Rough figures, taken from calculations and perturbed at random

| Compound | Space group | System | Theory | Remark | Result |
|---|---|---|---|---|---|
| monoclinic HfO₂ | P2₁/c, #14 | N interstitial defect | approximate HSE06 | N_i(-3) can rearrange into a lower defect; the host may rearrange around N_i(-3); N_i can rearrange into a lower defect | E(-/3-) - E_VBM 3.43 eV |
| monoclinic ZrO₂ | P2₁/c, #14 | Ge-for-Zr substitution complexed with a Sc-for-Zr substitution | approximate HSE06 | - | pairing energy for Fermi level in the middle of the gap (energy cost of separating the pair) -0.06 eV |
| 3C-SiC | - | diffusion of interstitial Ga, 3+ charge state | approximate HSE06 | - | ΔEm for 3D migration 2.91 eV |
| wurtzite GaN | P6₃mc, #186 | B-for-Ga substitution complexed with a C-for-N substitution | approximate HSE06 | - | pairing energy for neutral pair from neutral constituents (energy cost of separating the pair) 0.59 eV |